ML estimates (not calculations):

With ML-r2SCAN shifted to the HSE06 gap, we obtain for trigonal Cr₂Ga₂Si₃Pd₂O₁₇ in P312, no. 149 a refractive-index anisotropy at 589 nm of 0.34.
Calculations on triclinic C₄H₁₂N₄O₇Cd in P1̄, no. 2 with ML-r2SCAN+rVV10 shifted to the HSE06 gap yield a refractive-index anisotropy at 589 nm of 0.172.
With ML-r2SCAN shifted to the HSE06 gap, we obtain for triclinic Cs₂In₂(Po₄O₁₀)(PoO₃)₂ in P1̄, no. 2 a refractive-index anisotropy at 589 nm of 0.106.
Calculations on tetragonal AgCuHgSiSe₄ in I4̄, no. 82 with ML-r2SCAN+rVV10 shifted to the HSE06 gap yield a refractive-index anisotropy at 589 nm of 0.180.